Machine-learning estimates, not calculations

Compound & Functional & Work per unit area to separate the interface into two free surfaces [J m⁻²] \\
\hline
P6/mmm ScB2(0001) on P6/mmm TaB2(10-11) & ML-predicted r2SCAN+rVV10 & 3.97 \\